tetragonal Bi2OS2(001)/C-type Gd2O3(110) stack by ML-r²SCAN+rVV10 (remark: this method failed a lab check) -> work of separation W_sep 0.7 J m-2
W3NiZn3 (Cmcm), (130) facet by ML-r²SCAN -> surface energy 2.3 J m-2
SnLa3VO8 (Cmcm), at 300 K by ML-r²SCAN -> isotopically pure lattice thermal conductivity 4 W/m-K
KAg3PbO4 (P-1), (131) facet, from the bulk band edges by ML-r²SCAN -> E_vac − E_VBM 5.1 eV
Y4GaSe3 (Cmmm) by ML-r²SCAN -> plasma frequency 3.5 eV
GeV2I6 (C2/m) by ML-r²SCAN+U+rVV10 -> shear modulus μ 10 GPa
KAgFe2S4 (Pc), (110) facet, from the bulk band edges by ML-HSE -> E_vac − E_VBM 6.0 eV
amorphous Ge17As21Sb15Te47 by ML-r²SCAN with HSE06's shift (remark: a learned potential made the glass; this method failed a lab check) -> predicted optical band gap Eg from the Tauc plot 0.6 eV
Ba0.5Pb0.5Hf0.5Ti0.5O3/KNbO3, coherently strained to (001)-oriented SrHf0.75Ti0.25O3 by an ML model of a dielectric-dependent hybrid + SOC (remark: this method failed a lab check) -> VBO (Ba0.5Pb0.5Hf0.5Ti0.5O3 − KNbO3) 0.4 eV
TiSi3C4 (R3m) by ML-r²SCAN -> effective mass of holes 1.0 m_e
Y4Ir2Cu (R-3m) by ML-r²SCAN -> shear modulus μ 34 GPa
Hf4Zr4Zn5SbRu4 (P-4), (110) surface by ML-r²SCAN -> WF 3.8 eV